- amorphous Zn18Se82: ML-r²SCAN+rVV10 (remark: a learned potential made the glass) mass density 4.43 g/cm³
- amorphous (HfO₂)₀.₇₃₁(P₂O₅)₀.₀₇₄(Nb₂O₅)₀.₀₆₉(SiO₂)₀.₁₂₆: ML-r²SCAN+rVV10 (remark: a learned potential made the glass) mass density 6.83 g/cm³
- amorphous Hf68Cu23Al9 oxide: ML-r²SCAN+rVV10 (remark: a learned potential made the glass) mass density 8.53 g/cm³
- amorphous Cu46Zr29Au15Si10: ML-DFT-r2SCAN (remark: a learned potential made the glass) mass density 9.16 g/cm³
- amorphous Si₀.₇₈Hf₀.₁₃B₀.₀₉O₀.₇₈N₀.₇₈: ML-r²SCAN+rVV10 (remark: a learned potential made the glass) mass density 3.61 g/cm³
- amorphous Nb48In39Hf13 oxide: ML-r²SCAN+rVV10 (remark: a learned potential made the glass) mass density 6.02 g/cm³
- amorphous Zr56Sr37Ba7 oxide: ML-r²SCAN+rVV10 (remark: a learned potential made the glass) mass density 4.96 g/cm³
- amorphous Ga46In31W23 oxide: ML-r²SCAN+rVV10 (remark: a learned potential made the glass) mass density 6.06 g/cm³
- amorphous ZnO–SnO₂–Ga₂O₃ (80.4 mol% ZnO, 13.8 mol% SnO₂, 5.8 mol% Ga₂O₃): ML-r²SCAN+rVV10 (remark: a learned potential made the glass) mass density 5.75 g/cm³
- amorphous (In₂O₃)₀.₄₆₈(SiO₂)₀.₄₁₃(Ga₂O₃)₀.₁₁₉: ML-r²SCAN+rVV10 (remark: a learned potential made the glass) mass density 5.46 g/cm³
- amorphous (HfO₂)₀.₅₆(TeO₂)₀.₂₂(MgO)₀.₂₂: ML-r²SCAN+rVV10 (remark: a learned potential made the glass) mass density 7.38 g/cm³
- amorphous Si81Al19 oxynitride with 64% N: ML-r²SCAN+rVV10 (remark: a learned potential made the glass) mass density 2.91 g/cm³
- amorphous Hf63Sc37 oxide: ML-r²SCAN+rVV10 (remark: a learned potential made the glass) mass density 7.66 g/cm³
- amorphous Fe₃₅Co₃₄B₃₁ (at.%): ML-DFT-r2SCAN (remark: a learned potential made the glass) mass density 7.58 g/cm³
- amorphous SiO₂–HfO₂ (74 mol% SiO₂, 26 mol% HfO₂): ML-r²SCAN+rVV10 (remark: a learned potential made the glass) mass density 3.77 g/cm³
- amorphous (SnO₂)₀.₃₉₅(In₂O₃)₀.₁₉₈(ZrO₂)₀.₂₁₆(ZnO)₀.₁₉₂: ML-r²SCAN+rVV10 (remark: a learned potential made the glass) mass density 6.35 g/cm³
- amorphous Fe₄₀Co₂₅Ni₂₂Zr₁₃ (at.%): ML-DFT-r2SCAN (remark: a learned potential made the glass) mass density 8.04 g/cm³
- amorphous Si57Al27Pd14Ti2 oxide: ML-r²SCAN+rVV10 (remark: a learned potential made the glass) mass density 2.84 g/cm³
- amorphous Hf₀.₉₂Si₀.₀₈O₀.₇₈N₀.₈₁: ML-r²SCAN+rVV10 (remark: a learned potential made the glass) mass density 9.66 g/cm³
- amorphous Zn₃₇As₃₆Te₂₇ (at.%): ML-r²SCAN+rVV10 (remark: a learned potential made the glass) mass density 5.29 g/cm³
- amorphous In75Sn19Zn6 oxide: ML-r²SCAN+rVV10 (remark: a learned potential made the glass) mass density 6.79 g/cm³
- amorphous (SiO₂)₀.₇₂₆(Ta₂O₅)₀.₂₇₄: ML-r²SCAN+rVV10 (remark: a learned potential made the glass) mass density 4.54 g/cm³
- amorphous Al₀.₆₉Hf₀.₃₁O₁.₂₇N₀.₂₆: ML-r²SCAN+rVV10 (remark: a learned potential made the glass) mass density 5.63 g/cm³
- amorphous (SiO₂)₀.₆₇₄(ZrO₂)₀.₁₉₇(MgO)₀.₀₉₃(Al₂O₃)₀.₀₃₆: ML-r²SCAN+rVV10 (remark: a learned potential made the glass) mass density 2.92 g/cm³
- amorphous SrO–ZnO (75 mol% SrO, 25 mol% ZnO): ML-r²SCAN+rVV10 (remark: a learned potential made the glass) mass density 4.66 g/cm³
- amorphous Ti₅₈Co₃₃P₉ (at.%): ML-DFT-r2SCAN (remark: a learned potential made the glass) mass density 5.90 g/cm³
- amorphous Ga₀.₆₇Ge₀.₃₃O₁.₁₁N₀.₃₇: ML-r²SCAN+rVV10 (remark: a learned potential made the glass) mass density 5.01 g/cm³
- amorphous Fe₄₄Co₂₆Sr₁₆Nb₁₄ (at.%): ML-DFT-r2SCAN (remark: a learned potential made the glass) mass density 6.42 g/cm³
- amorphous In45Sn42Zr10Ge3 oxide: ML-r²SCAN+rVV10 (remark: a learned potential made the glass) mass density 6.53 g/cm³
- amorphous Ge₂₉As₂₂Te₁₉Se₃₀ (at.%): ML-r²SCAN+rVV10 (remark: a learned potential made the glass) mass density 4.81 g/cm³
- amorphous Zr₀.₃₆Hf₀.₂₃Al₀.₂₂Si₀.₁₉O₁.₂₆N₀.₄₂: ML-r²SCAN+rVV10 (remark: a learned potential made the glass) mass density 5.65 g/cm³
- amorphous Sb15Ga11Te60S14: ML-r²SCAN+rVV10 (remark: a learned potential made the glass) mass density 5.38 g/cm³